Machine-learning estimates, not calculations

crystal & theory & work of separation per unit area [J m-2] \\
\hline
P4/nmm LaOCl(001) on top of I4/mmm Ca₄As₂O(001) & estimated r2SCAN+rVV10 & 0.3 \\
P-3m1 MgI₂(0001) on top of R-3c NdAlO₃(10-11) & estimated r2SCAN+rVV10 & 0.3 \\